Estimates, from a fitted model

For each compound: ML-estimated bulk modulus [GPa]; ML-estimated Debye characteristic temperature [kelvins]; ML-estimated melting temperature [K]; ML-estimated thermal conductivity [W/m·K]
Ti0.63V0.37, 117 280 1618 13.4
Dy2Cd0.7Zn1.3SiTe7, 35.6 180 1209 0.62
NbHf, 127 160 2139 18.3
Ni2MnH6, 97 500 849 20.5
Tb4Ho2Ti2O13, 158 440 2371 1.73
BeB2O4, 209 1100 1534 34.4
Au0.5Pd0.5Te2, 52 190 943 1.64
Sr4CaO5, 96 450 2537 4.81
BSnSeO6, 53 370 1109 5.5
Eu2Bi3V3O15, 90 320 1474 2.16
Cs3Ni2Si3, 18.6 150 947 2.70
Gd3Ge0.018Sn0.882, 47.1 190 1695 4.74
CuIr3, 284 370 1929 76
phosphorus trifluoride (PF3), 5.1 160 184 1.72
B6N [R-3m], 219 1400 2211 64
MgCr2Se4, 74 270 1541 3.29
CaNi5, 131 410 1591 46.6
TlH3, 19.0 160 368 3.28
LaSr2O4 [R-3m, rhombohedral], 92 360 2051 1.78
Ag0.65Bi0.36Sc0.09I2, 15.6 110 695 0.264
La2MnNiS6, 68 290 1408 1.24
Ti0.1AlCr1.9C, 151 640 1781 14.0
Sr2Sm2Fe4O11, 148 450 1832 3.60
CrOF, 126 560 1841 8.3
Si4W, 183 610 1893 23.9
ZrFeP [Pnma, orthorhombic], 169 480 2077 9.2
Zr2TcMo4O18, 57 350 1395 2.52
CrH2O3, 62 540 897 4.62
GdZrO4, 163 500 2490 2.32
Dy2Hf2S7, 85 290 1859 1.03
Bi2CoSe4, 36.5 160 991 0.98
Li6S5, 28.7 380 886 2.31